A fitted model's guesses (not calculations).

Calculations on amorphous Si86Ti14 oxynitride with 40% N with ML-DFT-r2SCAN (remark: a learned potential made the glass) yield an estimated band gap Eg including band-tail states of 1.93 eV.

With ML-r²SCAN+rVV10, we obtain for LiLuZrON2 in Imm2 an E_form of -2.27 eV/atom.

With ML-DFT-r2SCAN, we obtain for a single germanium impurity atom in Mo a ΔH_sol (elemental solute reference) of -0.04 eV.

With ML-DFT-r2SCAN, we obtain for Sc6GeRu6C10 in Immm a ħω_p of 2.52 eV.

With ML-r²SCAN and r²SCAN+rVV10, we obtain for Ca3Te2S in P-3m1 an ε(0) of 11.6.

Calculations on InAlP2(001) contacted by SrSi with ML-DFT-r2SCAN yield an interfacial energy γ of -0.59 J m⁻².

With ML-r²SCAN+U, we obtain for Rb3CrCl6 in P-31c (remark: without LO-TO splitting) a maximum zone-center phonon frequency (no LO-TO splitting) of 332 cm⁻¹.

Calculations on amorphous Y0.8Si0.2O1.6 on InGaAs2 with ML-r²SCAN with hybrid band edges (remark: a learned potential made the glass; this method failed a lab check) yield a conduction band offset (CBO, Y0.8Si0.2O1.6 relative to InGaAs2) of 3.02 eV.